ML-r²SCAN+rVV10 with HSE06 band edges predicts that 1L-BiOI contacted by NiSi₂(111) (remark: this method failed a lab check) has an electron injection barrier of -0.25 eV.
ML-DD-RSH-CAM with spin-orbit coupling gives trigonal Ga₄Ge₂As₂S₇N₄ [P3m1, trigonal] a predicted band gap of 2.13 eV.
ML-r²SCAN+U and HSE06 predicts that ZnFeRhO4 [Imma] has a high-frequency dielectric constant of 5.35.
ML-r²SCAN predicts that the (001) surface of Zn3MoN4 [P21/m] has a surface energy σ of 0.87 J/m^2.